Predictions of a model fitted to DFT for real and hypothetical materials (not calculations).

* BaLaSbO5 (P21/c): ML-HSE06, on the structure from r2SCAN electronic permittivity in HSE06 3.6
* C4H7N3O5S (Cc): ML-HSE06 electronic permittivity 2.6
* Rb2PdF6 (Fm-3m): ML-HSE06 electronic permittivity 2.2
* KGeH2 (P31m): ML-HSE06 electronic permittivity 4.0